Estimated by a model fitted to DFT

β-Ga2O3, nearest-neighbor pair of a Zr atom occupying a Ga site and Mo at a Ga site; ML-estimated HSE06 (remark: shallow levels aren't counted); transition level above valence band (+2/+1): 2.76 eV
α-Al2O3, single Be atom replacing Al in the first coordination shell of the V_O defect; estimated HSE06 (remark: shallow levels aren't counted); transition level above valence band (+1/0): 4.38 eV
wurtzite AlN, Mo occupying one Al site directly beside the Ca_Al substitutional defect; ML-estimated HSE06 (remark: shallow levels aren't counted); -1/-2 level, VBM-referenced: 5.15 eV
crystalline InGaZnO4, with Ga and Zn ordered in rows, complex of Sb substituting for Zn and the Re_Ga substitutional defect at nearest-neighbour separation; ML-estimated HSE06 (remark: shallow levels aren't counted); ε(+2/+1) referenced to the valence band edge: 2.47 eV
beta-SiC, first-neighbour pair formed by one N atom in place of a host Si atom and the Cl_i defect; surrogate HSE06 (remark: shallow levels aren't counted); thermodynamic +2/+1 level above the valence band: 0.97 eV
bulk 2H-MoS2, Zn occupying one Mo site in the first coordination shell of the Sr-on-Mo substitution; surrogate HSE06 (remark: shallow levels aren't counted); energy of the -1/-2 transition above the valence band top: 0.72 eV
bixbyite Y2O3, Ca substituting for Y next to Li at a site normally held by Y; estimated HSE06 (remark: shallow levels aren't counted); thermodynamic 0/-1 level above the valence band: 1.07 eV
cubic BAs, interstitial K atom and the Na_i defect on neighbouring sites; ML-estimated HSE06 (remark: shallow levels aren't counted); ε(+2/0) referenced to the valence band edge: 1.65 eV
C (Fd-3m), Cl on C's site next to Sn on C's site; ML-estimated HSE06 (remark: shallow levels aren't counted); +1/0 level relative to the VBM: 2.98 eV
silicon, Be on the Si sublattice as a nearest neighbour of a single Ag atom replacing Si; ML-predicted HSE06 (remark: shallow levels aren't counted); transition level above valence band (-1/-2): 0.96 eV
monoclinic ZrO2, defect pair of the O vacancy and a vanadium interstitial; ML-DFT-HSE06 (remark: shallow levels aren't counted); (3+/4+) thermodynamic transition level above the valence band edge: 2.54 eV
alpha-SnO, Mg substituting for Sn and a single F atom replacing O on neighbouring sites; ML-estimated HSE06 (remark: shallow levels aren't counted); +1/-1 level, VBM-referenced: 0.21 eV
ferroelectric orthorhombic HfO2, Ti_Hf substitution next to an extra, interstitial H atom; ML-estimated HSE06 (remark: shallow levels aren't counted); position of the -2/-3 level above the VBM: 5.26 eV
HfZrO4 (Pc), C in place of one Hf atom paired with a Na interstitial, an ordered alloy; ML-estimated HSE06 (remark: shallow levels aren't counted); transition level above valence band (+2/+1): 0.81 eV
rutile TiO2 (P42/mnm), H atom at an interstitial site beside Mo on the Ti site; surrogate HSE06 (remark: shallow levels aren't counted); transition level above valence band (+2/+1): 2.79 eV
rhombohedral LaAlO3, Ge on Al's site next to Si on La's site; ML-predicted HSE06 (remark: shallow levels aren't counted); position of the +3/+2 level above the VBM: 0.02 eV
wurtzite ZnO (P63mc), Sb on Zn's site next to interstitial H; estimated HSE06 (remark: shallow levels aren't counted); ε(+4/+2) referenced to the valence band edge: 1.05 eV
β-Si3N4, interstitial O and a single Ga atom replacing Si side by side; estimated HSE06 (remark: shallow levels aren't counted); ε(+1/0) above the valence band maximum: 0.22 eV
orthorhombic Si2N2O, nearest-neighbour configuration of the Mg_Si substitutional defect and one W atom in place of a host Si atom; surrogate HSE06 (remark: shallow levels aren't counted); E(0/-1) − E_VBM: 3.55 eV
wurtzite GaN, single C interstitial next to one O atom in place of a host N atom; ML-HSE06 (remark: shallow levels aren't counted); thermodynamic charge transition level (+2/+1) from the valence band: 1 eV
zinc-blende SiGe (F-43m), Au_Si-Ta_Ge complex, an ordered alloy; surrogate HSE06 (remark: shallow levels aren't counted); -1/-2 level relative to the VBM: 1.1 eV
cubic BN, nearest-neighbour pair of C occupying one N site and one Zr atom in place of a host B atom; ML-estimated HSE06 (remark: shallow levels aren't counted); ε(+1/0) above the valence band maximum: 0.48 eV
wurtzite BeO (P63mc), W_Be-H_i complex; ML-estimated HSE06 (remark: shallow levels aren't counted); transition level above valence band (+1/0): 5.58 eV
rock-salt MgO, vacancy of O next to interstitial Be; ML-HSE06 (remark: shallow levels aren't counted); E(+2/0) − E_VBM: 5.8 eV
hexagonal GeO2, one Cl atom in place of a host O atom with the Ca-on-Ge substitution as its nearest neighbour; estimated HSE06 (remark: shallow levels aren't counted); transition level above valence band (0/-1): 2.15 eV
cubic CaF2, I at a site normally held by F immediately neighbouring substitutional Si on the Ca site; estimated HSE06 (remark: shallow levels aren't counted); -2/-3 charge-state transition energy above the VBM: 9.19 eV
2H-WSe2, complex of substitutional In on the W sublattice and O replacing a Se atom; ML-estimated HSE06 (remark: shallow levels aren't counted); location of ε(0/-1) above the valence band edge: 0.18 eV
α-quartz SiO2 (P3221), O interstitial with C substituting for O as its nearest neighbour; estimated HSE06 (remark: shallow levels aren't counted); transition level for -1/-2 relative to the VBM: 6.69 eV
2H-WS2, Ga on W's site next to a vacancy of W; surrogate HSE06 (remark: shallow levels aren't counted); ε(0/-1) − E_V: 0.3 eV
zinc-blende GaSb (F-43m), one As atom in place of a host Sb atom as a nearest neighbour of a single Mn atom replacing Ga; estimated HSE06 (remark: shallow levels aren't counted); thermodynamic charge transition level (0/-1) from the valence band: 0.17 eV
rutile SnO2 (P42/mnm), Mg_Sn-Zn_Sn pair; ML-estimated HSE06 (remark: shallow levels aren't counted); location of ε(-1/-2) above the valence band edge: 1.53 eV
zinc-blende ZnSe (F-43m), Ca on Zn's site next to a vacancy of Se; estimated HSE06 (remark: shallow levels aren't counted); position of the 0/-2 level above the VBM: 2.38 eV